compound	space group	functional	result
I4_1/a BaMoO4(001) on a Fd-3m Ge(100) substrate, fit 2	-	ML-r²SCAN+rVV10 with HSE06 band edges	valence-band edge of BaMoO4 above that of Ge -4.83 eV
Rh3Fe8Zn	P3m1	ML-r2SCAN meta-GGA	rigidity modulus 74 GPa